These notes report only estimates from a machine-learned model of what the named methods would give, not calculations or measurements. Some random noise has been added.

Applied to TiAl(101) deposited over 8.8 atoms of C per square nanometre on Pd-ended delafossite-type PdCoO2(0001) (remark: not checked against measurements), surrogate r2SCAN gives the interfacial work of separation (both surfaces relaxed, impurity retained by the one that binds it more strongly) as 3.5 J/m².
For the In(101)/orthorhombic perovskite-type LaGaO3(120) interface with S at a dose of 7.4e14 cm^-2 (remark: not checked against measurements), we find the surrogate r2SCAN work of separation (relaxed separated slabs minus the joined interface, per unit area, with the impurity on its preferred side) to be 0.7 J/m².
When a film of Os(0001) on PbF2(110) (fluorite structure) with N at a coverage of 0.87 ML at the interface (remark: this method failed a lab check: a work of adhesion's change between two substrates) is treated with surrogate r2SCAN+rVV10, the work of separation (relaxed separated slabs minus the joined interface, per unit area, with the impurity on its preferred side) is 0.6 J/m2.
If you need the separation energy per unit area (after relaxation, impurity kept on the side that minimizes the energy) for the Cd(0001)/YTaO4(-111) (M′-fergusonite structure) interface after the addition of O at 0.44 monolayer coverage (remark: this method failed a lab check: a work of adhesion's change between two substrates), surrogate r2SCAN+rVV10 gives 1.0 J/m².
What does surrogate r2SCAN+rVV10 give for the relaxed separation energy per unit area of an interface holding O impurities at 3.5e14 cm⁻² between Sn(100) and HfSi2(111) (C49 structure) (remark: this method has passed no lab check, and failed one on pairs that react)? 0.94 J/m².
Within surrogate r2SCAN+rVV10, the relaxed interfacial work of separation for Al(001) bonded to C40-type TaSi2(0001) with 1.00 ML of F in between (remark: this method has passed no lab check, and failed one on pairs that react) comes to about 1.1 J/m².
In surrogate r2SCAN, the relaxed separation work (lower of the values for leaving the impurity on the film or on the substrate) associated with Ru(0001) on lithium niobate-type LiTaO3(10-10) with 7.1 atoms of O per square nanometre between them (remark: not checked against measurements) is about 0.30 J/m2.
Using surrogate r2SCAN+rVV10, we find that the relaxed separation work for the Rh(111)/lithium niobate-type LiNbO3(11-20) interface with Cl at 0.79 monolayer coverage (remark: this method failed a lab check: a work of adhesion's change between two substrates) is 0.6 J/m².
Based on surrogate r2SCAN+rVV10, the work of adhesion (energy per area to part the interface into relaxed surfaces, leaving the impurity where the energy is lower) for Cu(111) on X1 oxyorthosilicate-type La2SiO5(100) with C at an areal density of 7.6 nm^-2 where the two meet (remark: this method failed a lab check: a work of adhesion's change between two substrates) is estimated at 0.4 J/m2.
